Approximate values: calculated results with some random noise added.

As for a Si–Zr defect pair (Si(Sc)–Zr(Sc)) in cubic scandium oxide (Ia-3, No. 206), the (+/0) charge transition level above the VBM with approximate r2SCAN comes out at about 4.35 eV.
For the interface segregation energy E_seg with respect to bulk Si of H as an interstitial at the interface of Ge on Si(111) (1.95×10¹⁴ per cm²), approximate HSE06 yields -0.01 eV.
This section concerns Al3Ir on amorphous HfSiO4 (remark: a learned potential made the glass), whose W_sep (unrelaxed) in approximate r2SCAN is 0.82 J/m^2.
With exchange and correlation described by approximate PBE0, the (+/0) charge transition level above the VBM for a Ca–F defect pair (Ca(Al)–F(O)) in α-alumina (R-3c, No. 167) is about 0.8 eV.
If approximate r²SCAN+rVV10 is used for Pa-3 MgSe2(110) deposited on F-43m ZnS(110), the resulting work of separation (WoS) is 0.89 J/m^2.
Using approximate r2SCAN, we find that the binding energy (positive = bound) for Ca(Ga)⁻ + Ti(Ga)⁺ ⇌ (Ca(Ga)-Ti(Ga))⁰ for Ca on Ga's site next to Ti on Ga's site in beta-Ga2O3 (C2/m) is about 0.77 eV.
The table lists the approximate HSE06 band offset shift (InAs − GaSb) for B incorporated on the Ga sublattice at the InAs-on-GaSb(001) interface (1.33×10¹⁴/cm²) as about -0.01 eV.
Property: (+/0) charge transition level above the VBM; system: a Sc–Si defect pair (Sc(Si)–Si(C)) in 4H-silicon carbide; approximate HSE06 value: 1.5 eV.
The binding energy (positive = bound) for Fermi level at the host's own trapped hole's level obtained with approximate HSE06 for a Ca–Ti defect pair (Ca(Ga)–Ti(Ga)) in beta-gallium oxide (C2/m, No. 12) is about 0.27 eV.
With approximate r2SCAN, the W_sep (unrelaxed) for FeRu deposited on a-SiO2 (remark: a learned potential made the glass) is about 1.10 J/m^2.
Result for a Cl–Cl defect pair (Cl(Se)–Cl(Se)) in 2H-tungsten diselenide (P6_3/mmc, No. 194), approximate HSE06 level, binding energy (positive = bound) for neutral defects: about 1.16 eV.
Based on approximate HSE06, the E(solute at interface) − E(solute in bulk GaAs) for interfacial F_i in GaAs/Ge(001) (1.55×10¹⁴/cm²) is estimated at about -0.30 eV.
